ML estimates for possibly hypothetical materials

ML-r2SCAN+rVV10 with HSE06 band edges predicts that the CaO (100)/cubic ZnS (110) heterojunction has an Ec(film) - Ec(substrate) of 1.56 eV.